{"formula": "Ti3In intermetallic", "sg": "Cmcm, No. 63", "case": "V_Ti^0, Ti-rich conditions", "xc": "ML-r2SCAN", "E_form [eV]": 1.91}
{"formula": "amorphous C33Si13B42N12 at 2.850 g/cm³", "xc": "ML-r²SCAN+rVV10", "remark": "a learned potential made the glass", "E_form [eV per atom]": 0.02}